Approximate values from a learned model for real and hypothetical materials:

When indium(III) hydroxide (space group P2_12_12_1) is calculated with ML-r2SCAN meta-GGA, the total (electronic + ionic) dielectric constant is 7.9.